Surrogate-model predictions

compound & theory & remark & result \\
\hline
film of cubic antiperovskite Ca$_{3}$PN (110) on anti-Ruddlesden-Popper Na$_{4}$OI$_{2}$ (001) & estimated r2SCAN+rVV10 & - & work of interfacial separation 0.23 J m⁻² \\
film of orthorhombic Fe$_{3}$C (010) on cementite-type Cr$_{3}$C (001) & estimated r2SCAN+rVV10 & - & work of interfacial separation 5.29 J m⁻² \\
film of hexagonal Ti (0001) on rhombohedral NaHoS$_{2}$ (10$\bar{1}$1) & estimated r2SCAN+rVV10 & this method failed a lab check: work of separation & work of interfacial separation 1.82 J m⁻² \\
Cmcm TiSi2(001) on Pmmn Cu3Al(100) & estimated r2SCAN+rVV10 & - & work of interfacial separation 2.74 J m⁻² \\
film of L12 ScRh$_{3}$ (100) on β-Co (100) & estimated r2SCAN+rVV10 & - & work of interfacial separation 4.45 J m⁻² \\
film of orthorhombic Ge$_{2}$ON$_{2}$ (110) on monoclinic Nb$_{2}$O$_{5}$ (100) & estimated r2SCAN+rVV10 & - & work of interfacial separation 1.84 J m⁻² \\
P6/mmm NbAu2(10-11) on I4/mcm Hf2Ge(211) & estimated r2SCAN+rVV10 & - & work of interfacial separation 3.64 J m⁻² \\
film of orthorhombic HfSi$_{2}$ (010) on tetragonal TiAl$_{3}$ (112) & estimated r2SCAN+rVV10 & - & work of interfacial separation 3.61 J m⁻² \\
film of cubic Nb$_{3}$Sn (111) on cubic AuZn (111) & estimated r2SCAN+rVV10 & - & work of interfacial separation 3.64 J m⁻² \\
Pnma AlO2H(100) on P63/mmc SrAgP(10-10) & estimated r2SCAN+rVV10 & - & work of interfacial separation 0.44 J m⁻² \\
film of B2 YbIn (100) on orthorhombic InGaN$_{2}$ (010) [wurtzite (10-10)] & estimated r2SCAN+rVV10 & this method failed a lab check: work of separation & work of interfacial separation 2.29 J m⁻² \\
TiN (001)–SrMoO$_{3}$ (110) interface & estimated r2SCAN+rVV10 & this method has passed no lab check, and failed one on pairs that react & work of separation (WoS) 1.3 J m⁻² \\
Fm-3m NbC(100) on R-3m KLaO2(0001) & estimated r2SCAN+rVV10 & this method failed a lab check: work of separation & work of interfacial separation 0.33 J m⁻² \\
Pm-3m PdCu3(100) on Pnma Ni2Si(001) & estimated r2SCAN+rVV10 & - & work of interfacial separation 3.6 J m⁻² \\
I4/mmm Pt2Si(100) on Pnnm In4Se3(010) & estimated r2SCAN+rVV10 & this method failed a lab check: work of separation & work of interfacial separation 1.32 J m⁻² \\
P63/mmc Cd(0001) on Fm-3m KCl(100) & estimated r2SCAN+rVV10 & this method failed a lab check: work of separation & work of interfacial separation 0.29 J m⁻² \\
Fe (110)–Al-terminated Nb$_{2}$AlC (0001) interface & estimated r2SCAN+rVV10 & this method has passed no lab check, and failed one on pairs that react & work of separation (WoS) 3.81 J m⁻² \\
film of monoclinic Pt$_{5}$Se$_{4}$ (001) on cubic Li$_{2}$S (110) & estimated r2SCAN+rVV10 & this method failed a lab check: work of separation & work of interfacial separation 0.65 J m⁻² \\
film of trigonal Sc$_{2}$C (01$\bar{1}$1) on Mn5Si3-type Ti$_{5}$Si$_{3}$ (0001) & estimated r2SCAN+rVV10 & - & work of interfacial separation 2.72 J m⁻² \\
film of orthorhombic IrSi (101) on cubic CoSi$_{2}$ (111) & estimated r2SCAN+rVV10 & - & work of interfacial separation 3.23 J m⁻² \\
Fd-3m YRh2(111) on R-3m NaScO2(0001) & estimated r2SCAN+rVV10 & this method failed a lab check: work of separation & work of interfacial separation 2.09 J m⁻² \\
Im-3m Mo(111) on R-3m Bi(0001) & estimated r2SCAN+rVV10 & - & work of interfacial separation 2.17 J m⁻² \\
film of tetragonal TiH$_{2}$ (101) on cubic TaIr$_{3}$ (111) & estimated r2SCAN+rVV10 & - & work of interfacial separation 3.68 J m⁻² \\
La (001)–SrMoO$_{4}$ (112) interface & estimated r2SCAN+rVV10 & this method failed a lab check: a work of adhesion's change between two substrates & work of separation (WoS) 1.34 J m⁻² \\